Values estimated by a neural network for known or invented materials (not first-principles results).

| compound | space group | case | theory | remark | result |
|---|---|---|---|---|---|
| MgPd4Pt2 | C2/m | - | ML-r2SCAN meta-GGA | - | enthalpy of formation -0.30 eV per atom |
| ordered Hg₀.₅Zn₀.₅S | P-4m2, No. 115 | substitutional Al impurity at the Zn site | ML-HSE06 hybrid DFT | further charges may be stable | E(0/+) - E_VBM 1.53 eV |
| lithium lanthanum double tungstate (LiLaW₂O₈) | P2₁, No. 4 | - | ML-r2SCAN meta-GGA | - | electronic contribution to the dielectric constant from r2SCAN 4.07 |
| Nb3Ga on Ge(001) | - | - | ML-r2SCAN meta-GGA | - | energy per unit interface area 0.52 J m⁻² |
| intermetallic WRh₄Al₄ | I4/mmm, No. 139 | - | ML-r2SCAN meta-GGA | - | enthalpy of formation -0.80 eV per atom |
| Gd₂Mg₂TaAlO₉ | Pnma, No. 62 | - | ML-r2SCAN meta-GGA | - | high-frequency relative permittivity 4.01 |
| Zn₂AlS₂N | Cmc2₁, No. 36 | Al-on-Zn antisite | ML-r2SCAN with HSE06 band edges | further charges may be stable | E(0/+) - E_VBM 3.77 eV |
| HfPd3 on Ga2AsSb(001) | - | - | ML-r2SCAN with HSE06 band edges | this method failed a lab check | electron injection barrier 0.18 eV |
| P2/c GdTaO₄ (010)/P4₂/mnm MgF₂ (100) heterojunction | - | - | ML-r2SCAN+rVV10 with HSE06 band edges | 4f levels left out | valence band discontinuity ΔE_v (positive if higher in GdTaO₄) 2.62 eV |
| Ca2Be3H10 | C2/m | - | ML-r2SCAN meta-GGA | - | static k value 10.0 |
| Cu₂MgSiSe₄ | I-4, No. 82 | T/K = 300 | ML-r2SCAN+rVV10 | - | lattice thermal conductivity κ_pure of isotopically pure material 3.6 W/(m·K) |
| a-Ta₀.₅₃Zr₀.₃₇Te₀.₁Ox | - | - | ML-r2SCAN meta-GGA | a learned potential made the glass | static dielectric constant 20.0 |
| BePd on InP(001) | - | - | ML-r2SCAN meta-GGA | - | energy per unit interface area 0.76 J m⁻² |
| CoAl (110) bonded to SrMoO₃ (110) (cubic perovskite type) | - | - | ML-r2SCAN+rVV10 | this method failed a lab check | separation work 2.07 J m⁻² |
| a-Zn₀.₆₅Hf₀.₁₈Mg₀.₁₇Ox | - | - | ML-r2SCAN meta-GGA | a learned potential made the glass | static dielectric constant 13.9 |
| Ga3AsS3 | Cm | - | ML-DD-RSH-CAM with spin-orbit coupling | - | predicted bandgap 2.26 eV |